Machine-learning estimates, not calculations

Cmcm VB(010) on Fm-3m Cu(100) | estimated r2SCAN+rVV10 | work of separation W<sub>sep</sub> 3.49 J/m2
tetragonal Ni<sub>3</sub>P(110) deposited on cubic Au(111) | estimated r2SCAN+rVV10 | work of separation W<sub>sep</sub> 2.17 J/m2